Compound & Symmetry & System & Method & Surface formation energy [J/m2] \\
\hline
BeRu3Ge2 (beryllium ruthenium germanide) & P4/mmm, no. 123 & (102) surface & ML-r2SCAN & 2.00 \\
CaCu5Al7 intermetallic & Imm2, no. 44 & (015) surface & ML-r2SCAN & 1.34 \\